Estimates for ideal, clean interfaces

{"compound": "P63/mmc NiSb(0001) on P6/mmm YCo5(0001)", "method": "ML-estimated r²SCAN+rVV10", "work of separation [J/m²]": 3.8}
{"compound": "P63/mmc Pt2B(0001) on Pnma NiSi(011)", "method": "ML-estimated r²SCAN+rVV10", "work of separation [J/m²]": 3.4}
{"compound": "InF3(10-14) on NdN(100)", "method": "ML-estimated r²SCAN+rVV10", "work of separation [J/m²]": 2.3}
{"compound": "LaZn(100) on Cu(110)", "method": "ML-estimated r²SCAN+rVV10", "work of separation [J/m²]": 3.2}
{"compound": "R-3m NaHoS2(10-14) on Pa-3 PtP2(100)", "method": "ML-estimated r²SCAN+rVV10", "work of separation [J/m²]": 1.1}
{"compound": "Fm-3m BaF2(110) on F-43m ScNiSb(110)", "method": "ML-estimated r²SCAN+rVV10", "work of separation [J/m²]": 1}
{"compound": "LaH2(111) on MgBr2(0001)", "method": "ML-estimated r²SCAN+rVV10", "remark": "this method failed a lab check: work of separation", "work of separation [J/m²]": 0.4}
{"compound": "monoclinic Al2O3(100) on RbAu(100)", "method": "ML-estimated r²SCAN+rVV10", "work of separation [J/m²]": 0.4}
{"compound": "P4/nmm TaMoN(001) on Pm-3m Ni3Si(110)", "method": "ML-estimated r²SCAN+rVV10", "work of separation [J/m²]": 2.8}
{"compound": "VIr3(100) on V3Sn(100)", "method": "ML-estimated r²SCAN+rVV10", "work of separation [J/m²]": 5.4}
{"compound": "BaCeO3(010) on LiF(100)", "method": "ML-estimated r²SCAN+rVV10", "work of separation [J/m²]": 0.6}
{"compound": "Cu2GeTe3(101) on GaGeTe(0001)", "method": "ML-estimated r²SCAN+rVV10", "remark": "this method failed a lab check: work of separation", "work of separation [J/m²]": 0.3}
{"compound": "Hf2S(10-12) on Ni2Ge(100)", "method": "ML-estimated r²SCAN+rVV10", "work of separation [J/m²]": 3.7}
{"compound": "P(010) on YScO3(001)", "method": "ML-estimated r²SCAN+rVV10", "work of separation [J/m²]": 0.5}
{"compound": "Pm-3m LaMg(111) on P63/mmc Nd(0001)", "method": "ML-estimated r²SCAN+rVV10", "work of separation [J/m²]": 1.7}
{"compound": "TiRu(100) on SrPd5(10-10)", "method": "ML-estimated r²SCAN+rVV10", "work of separation [J/m²]": 5}